Machine-learning estimates, not calculations

1. theta-aluminum(III) oxide, strontium–fluorine defect pair (Sr(Al)–F(i)): estimated HSE binding energy (positive if they attract) (Sr_Al(0) + F_i(0) → Sr_Al–F_i(0)) 1.48 eV